Estimated by a model fitted to DFT

1. 4H-SiC in P6_3mc, No. 186, interstitial Cl complexed with a Sn substitutional on Si (Cl_i–Sn_Si): ML-HSE06 hybrid DFT (remark: shallow levels aren't counted) transition level ε(+/−) measured from the VBM 2.3 eV
2. monoclinic HfO2, interstitial vanadium complexed with a Si substitutional on Hf: estimated HSE06 hybrid DFT (remark: shallow levels aren't counted) transition level ε(2+/+) measured from the VBM 3.19 eV
3. bixbyite In2O3 in Ia-3, No. 206, Sc substitutional on In complexed with a C substitutional on O (Sc_In–C_O): surrogate HSE06 hybrid DFT (remark: shallow levels aren't counted) transition level ε(6+/4+) measured from the VBM 1.49 eV
4. monoclinic Ga2O3, C substitutional on O complexed with a Ba substitutional on Ga (C_O–Ba_Ga): ML-HSE06 hybrid DFT (remark: shallow levels aren't counted) transition level ε(0/−) measured from the VBM 3.56 eV
5. diamond cubic Si, S substitutional complexed with an Ag substitutional (S_Si–Ag_Si): ML-HSE06 hybrid DFT (remark: shallow levels aren't counted) transition level ε(0/−) measured from the VBM 0.94 eV
6. monoclinic ZrO2, Ti substitutional on Zr complexed with a P substitutional on Zr (Ti_Zr–P_Zr): estimated HSE06 hybrid DFT (remark: shallow levels aren't counted) transition level ε(2−/4−) measured from the VBM 5.05 eV
7. sapphire (Al2O3), interstitial Ni complexed with a Zn substitutional on Al (Ni_i–Zn_Al): estimated HSE06 hybrid DFT (remark: shallow levels aren't counted) transition level ε(+/0) measured from the VBM 3.32 eV
8. sinoite (Si2N2O), interstitial F complexed with an Al substitutional on Si (F_i–Al_Si): ML-estimated HSE06 hybrid DFT (remark: shallow levels aren't counted) transition level ε(−/2−) measured from the VBM 2.22 eV
9. HfZrO4 in Pc, No. 7, O vacancy complexed with a Na substitutional on Zr (V_O–Na_Zr), ordered alloy: surrogate HSE06 hybrid DFT (remark: shallow levels aren't counted) transition level ε(2+/+) measured from the VBM 0.58 eV
10. C in Fd-3m, No. 227, Zn substitutional complexed with a Si substitutional (Zn_C–Si_C): surrogate HSE06 hybrid DFT (remark: shallow levels aren't counted) transition level ε(+/0) measured from the VBM 0.11 eV
11. wurtzite AlN in P6_3mc, No. 186, Te substitutional on N complexed with a Ta substitutional on Al (Te_N–Ta_Al): surrogate HSE06 hybrid DFT (remark: shallow levels aren't counted) transition level ε(2+/+) measured from the VBM 3.39 eV
12. zinc blende ZnS, Ga substitutional on S complexed with a Cl substitutional on S (Ga_S–Cl_S): ML-estimated HSE06 hybrid DFT (remark: shallow levels aren't counted) transition level ε(2+/+) measured from the VBM 0.58 eV
13. rutile SnO2 in P42/mnm, S on O's site next to Zr on Sn's site: ML-HSE06 hybrid DFT (remark: shallow levels aren't counted) transition level ε(6+/4+) measured from the VBM 0.63 eV